{"formula": "CrPb electrode on a-SiO₂", "xc": "ML-r2SCAN", "remark": "a learned potential made the glass; this method failed a lab check", "effective work function [eV]": 4.10}
{"formula": "SnTa electrode on a-SiO₂", "xc": "ML-r2SCAN", "remark": "a learned potential made the glass; this method failed a lab check", "effective work function [eV]": 4.47}
{"formula": "crystalline NbZr electrode on a-ZrO₂", "xc": "ML-r2SCAN", "remark": "a learned potential made the glass; this method failed a lab check", "effective work function [eV]": 3.65}
{"formula": "crystalline W3Pt on amorphous Al2O3", "xc": "ML-r2SCAN", "remark": "a learned potential made the glass; this method failed a lab check", "effective work function [eV]": 4.62}
{"formula": "largely disordered LuW electrode on a-HfO₂", "xc": "ML-r2SCAN", "remark": "a learned potential made the glass; this method failed a lab check", "effective work function [eV]": 3.44}
{"formula": "BaCu on amorphous HfO2", "xc": "ML-r2SCAN", "remark": "a learned potential made the glass; this method failed a lab check", "effective work function [eV]": 3.29}
{"formula": "W₃Ta electrode on a-SiO₂", "xc": "ML-r2SCAN", "remark": "a learned potential made the glass; this method failed a lab check", "effective work function [eV]": 4.11}
{"formula": "Pt₃Cd electrode on a-SiO₂", "xc": "ML-r2SCAN", "remark": "a learned potential made the glass; this method failed a lab check", "effective work function [eV]": 4.31}
{"formula": "crystalline W3Nb on amorphous HfO2", "xc": "ML-r2SCAN", "remark": "a learned potential made the glass; this method failed a lab check", "effective work function [eV]": 3.87}
{"formula": "Ag₃Zr electrode on a-ZrO₂", "xc": "ML-r2SCAN", "remark": "a learned potential made the glass; this method failed a lab check", "effective work function [eV]": 3.82}
{"formula": "CrRh electrode on a-HfSiO₄", "xc": "ML-r2SCAN", "remark": "a learned potential made the glass; this method failed a lab check", "effective work function [eV]": 4.57}
{"formula": "W₃Ta electrode on a-HfSiO₄, interfacial oxygen 7 nm⁻²", "xc": "ML-r2SCAN", "remark": "a learned potential made the glass; this method failed a lab check", "effective work function [eV]": 4.59}
{"formula": "RuTi electrode on a-ZrO₂", "xc": "ML-r2SCAN", "remark": "a learned potential made the glass; this method failed a lab check", "effective work function [eV]": 3.94}
{"formula": "Sr₃Mg electrode on a-Al₂O₃", "xc": "ML-r2SCAN", "remark": "a learned potential made the glass; this method failed a lab check", "effective work function [eV]": 3.26}
{"formula": "Ti₃Ir electrode on a-HfO₂", "xc": "ML-r2SCAN", "remark": "a learned potential made the glass; this method failed a lab check", "effective work function [eV]": 3.55}
{"formula": "Cu3In on amorphous HfO2", "xc": "ML-r2SCAN", "remark": "a learned potential made the glass; this method failed a lab check", "effective work function [eV]": 4.02}